Surrogate-model predictions

Q: What does ML-HSE06 hybrid DFT give for Te on As's site next to Zn on Ga's site in CuAu-I ordered InGaAs2 (P-4m2) (an ordered alloy)?
A: The binding energy (positive if they attract) (Te_As(+1) + Zn_Ga(-1) → Te_As–Zn_Ga(0)) is 0.44 eV.

Q: What does ML-predicted HSE06 hybrid DFT give for the Ni(i)-v(Ga) complex in GaAs?
A: The binding energy (positive if they attract) (v_Ga(-3) + Ni_i(0) → v_Ga–Ni_i(-3)) is 0.82 eV.

Task: estimate the ML-estimated HSE06 hybrid DFT result for Al on La's site next to Re on La's site in hexagonal La2O3 (P-3m1).
Answer: binding energy (positive if they attract) (Fermi level at mid-gap) 0.43 eV

Q: What does estimated HSE06 hybrid DFT give for the N(i)-Ag(In) complex in cubic In2O3?
A: The binding energy (positive if they attract) (Ag_In(-2) + N_i(+1) → Ag_In–N_i(-1)) is 1.53 eV.

Task: estimate the surrogate HSE06 hybrid DFT result for the Co(i)-Y(Al) complex in alpha-Al2O3 (#167).
Answer: binding energy (positive if they attract) (Y_Al(0) + Co_i(+1) → Y_Al–Co_i(+1)) 0.24 eV

Task: estimate the ML-predicted HSE06 hybrid DFT result for the O(i)-Hf(Sr) complex in antiferrodistortive SrTiO3.
Answer: binding energy (positive if they attract) (Fermi level at mid-gap) 0.25 eV

Q: What does ML-estimated HSE06 hybrid DFT give for the H(i)-Ga(O) complex in ZnO?
A: The binding energy (positive if they attract) (Ga_O(-1) + H_i(+1) → Ga_O–H_i(0)) is 1.13 eV.

Task: estimate the estimated HSE06 hybrid DFT result for the Re(Ga)-Hf(Ga) complex in beta-Ga2O3.
Answer: binding energy (positive if they attract) (Hf_Ga(+1) + Re_Ga(0) → Hf_Ga–Re_Ga(+1)) 0.14 eV